# Output of a DFT surrogate for possibly hypothetical materials (not first-principles results)

[ML-r²SCAN+rVV10] MgGePtAu in Ama2, (120) surface: work function = 4.42 eV
[ML-r2SCAN] tetragonal La₂YAlN (0 0 1) in P4/mmm, #123: work function = 2.46 eV
[ML-r2SCAN] trigonal Mn₆Ge₂C (10-10) in P-3m1, #164: work function = 4.47 eV
[ML-r2SCAN] tetragonal Hg₃Te (0 0 1) in P4/nmm, #129: work function = 4.49 eV